Neural-network predictions for real and hypothetical materials (not simulated directly):

formula & space group & method & remark & predicted band gap [eV] \\
\hline
hexagonal TiSi2N4 & P6_3mc & ML-HSE06 & - & 2.03 \\
monoclinic Cs11KGe3Bi2P6 & C2/c & ML-GW (G₀W₀@r2SCAN) & - & 1.63 \\
monoclinic RbKTl2I4 & P2/m & ML-HSE06 & - & 3.69 \\
Sr2CaYTe4 & P2/m & ML-HSE06 & - & 0.00 \\
PbBi2Te2S2 & R-3m & ML-HSE06 & - & 0.88 \\
PbGd2F8 & C2/m & ML-DD-r2SCANH with spin-orbit coupling & - & 9.29 \\
monoclinic Tm4Ga2Se9 & C2/m & ML-HSE06 & 4f levels left out & 2.19 \\
triclinic NaLi2Al3SeS7 & P-1 & ML-HSE06 & - & 2.74 \\